Machine-learning estimates, not calculations

4H-SiC, Al on the Si sublattice as a nearest neighbour of the Be_C substitutional defect / ML-estimated HSE06 / binding energy evaluated at the conduction band's bottom: -1.71 eV
HfO2 (Pca21), Ti on Hf's site next to interstitial Co / ML-HSE06 (remark: shallow levels aren't counted) / location of ε(-2/-3) above the valence band edge: 5.44 eV
theta-Al2O3, Ga on Al's site next to interstitial Co / surrogate HSE06 / pair binding energy (Ga_Al(0) + Co_i(-1) → Ga_Al–Co_i(-1)): 0.54 eV
monoclinic ZrO2, single Fe interstitial paired with a single C interstitial at nearest-neighbour distance / ML-predicted HSE06 (remark: shallow levels aren't counted) / ε(+7/+6) − E_V: 0.84 eV